Machine-learning estimates, not calculations

Formula & Functional & Remark & Work of separation [J/m²] \\
\hline
cubic VRh3(110)/rhombohedral Ni3C(10-14) interface & estimated r²SCAN+rVV10 & - & 5.14 \\
Im-3m Li(100) on Fm-3m Mg2Sn(110) & estimated r²SCAN+rVV10 & this method failed a lab check: work of separation & 1.15 \\
Ni(111)–Al-ended Ti3AlC2(0001) interface & estimated r²SCAN+rVV10 & this method has passed no lab check, and failed one on pairs that react & 4.38 \\
orthorhombic Ag3Sn(100)/rhombohedral InSe(0001) interface & estimated r²SCAN+rVV10 & this method failed a lab check: work of separation & 0.38 \\